A fitted model's guesses for known or invented materials (not calculations):

formula & space group & functional & remark & result \\
\hline
amorphous Ge50Te27Ga18Sn5 & - & ML-r²SCAN with HSE06's shift & a learned potential made the glass; this method failed a lab check & predicted Tauc bandgap E_g 0.48 eV \\
Ba2As2Se6 & P21/c & ML-r²SCAN & without LO-TO splitting & highest phonon wavenumber at q = 0 (without LO–TO splitting) 313 cm⁻¹ \\
junction between In0.75Al0.25As0.8125P0.1875 and In0.875Al0.125As0.875Sb0.125 grown on InP(001) & - & ML-HSE06 with spin–orbit coupling & this method failed a lab check & electron barrier from In0.75Al0.25As0.8125P0.1875 into In0.875Al0.125As0.875Sb0.125 -0.25 eV \\
film of LaOs2 on AlAs (001) & - & ML-r²SCAN & - & interfacial energy per unit area (γ_int) -0.66 J/m2 \\
Sr5Ho8Zn4O21 & I4/m, No. 87 & ML-r²SCAN & - & effective mass of electrons 1.06 m₀ \\
WSi2 (110) covered by Pb (111) & - & ML-r²SCAN+rVV10 & this method failed a lab check & interfacial work of separation 1.51 J/m2 \\
C13H19NO5 & P2_1, No. 4 & ML-r²SCAN+rVV10 & - & effective mass (holes) 11.2 m₀ \\
LaGaWO6 & P-31c, No. 163 & ML-r²SCAN & - & effective mass (holes) 3.3 m₀ \\